Properties predicted by machine learning for materials that may not exist (not calculations):

ML-DFT (r2SCAN) run on Ca3Nb4O12 (P1) finished: longitudinal wave speed c_L = 7.55 km s⁻¹
ML-DFT (r2SCAN) run on Sr5Ge2P6 (C2/c) finished: longitudinal wave speed c_L = 4.75 km s⁻¹